Values estimated by a neural network for known or invented materials (not first-principles results):

formula & symmetry & functional & predicted band gap [eV] \\
\hline
Be₂In₆Si₁₀Te₃S₂₄ & #146 & ML-HSE06+D3 & 2.19 \\
Ni₃Se₄O₁₀I₂ & #12 & ML-HSE & 3.47 \\
LaPb14SeS7F15 & P21 & ML-HSE & 2.43 \\
Na2Ca2Zr3Al2N8 & C2 & ML-HSE & 2.62 \\
Ba₇EuSi₈Ni₁₆Pd₈ & #67 & ML-HSE & 0.00 \\
Cs₂V₂Co₃S₂₄O₂₃ & #40 & ML-HSE & 2.47 \\
MnFIO₃ & #14 & ML-HSE & 4.07 \\
K₃Na₆U₂PaGa₂As₁₀ & #156 & ML-HSE & 0.93 \\